# Machine-learning estimates for real and hypothetical materials

[ML-r2SCAN] Ti₂P (1 0 0) surface (#139): E_surf = 1.95 J/m²
[ML-r2SCAN] Ta₉W (#83): electrical resistivity at 300 K = 17.3 μΩ-cm
[ML-r²SCAN+rVV10 with HSE06 band edges] Co(0001)/ZnF₂(110) interface: n-type barrier height = 1.70 eV
[ML-r2SCAN] Mo₅RhGe₂ (0 0 1) surface (#140): work function = 4.28 eV
[ML-r2SCAN] largely disordered CaPt–amorphous HfO₂ interface (remark: a learned potential made the glass; this method failed a lab check): effective workfunction Φ_eff = 3.49 eV
[ML-r²SCAN+rVV10] C₁₈H₆F₁₀ (#166): predicted Eg = 3.25 eV
[ML-r²SCAN+rVV10] Fe2Pb (P-3m1), (01-12) surface: E_surf = 0.88 J/m²
[ML-r2SCAN] amorphous Fe53B39Ge8 (remark: a learned potential made the glass; the modulus is about 15% above a fully relaxed glass's): Young's modulus = 200 GPa
[ML-RPBE] Zn5SnP (P4/mmm), (112) surface: CO adsorption energy (RPBE) = -0.17 eV
[ML-HSE06] Tl₂CuMnS₄ (#70): predicted Eg = 0.05 eV
[ML-r2SCAN] LaY₂ThZn₄Ge₄ (#166): predicted Eg = 0.00 eV
[ML-r2SCAN] Tl₂MoO₆ (#58): r2SCAN high-frequency relative permittivity = 6.49